C7H12O4 (C2), (20-1) surface, from the bulk band edges by ML-hybrid DFT (HSE06) => ionization energy 6.85 eV
Mn₈V₃In₂Ga₂Ag₅ (Pmma) by ML-DFT (r2SCAN) => plasma frequency 2.85 eV
Cu₅Ga₂Al₃O₁₀ (P1) by ML-DFT (r2SCAN) => shear modulus 72 GPa
YCu₂–GaN(0001) interface by ML-DFT (r2SCAN) => interface energy 0.31 J/m²